Properties predicted by machine learning for known or invented materials (not first-principles results).

ML-r2SCAN+rVV10 with HSE06 band edges predicts that BaSe(100) (Fm-3m) deposited on NiPS3(001) (C2/m) has a valence band lineup (BaSe measured from NiPS3) of 1.7 eV.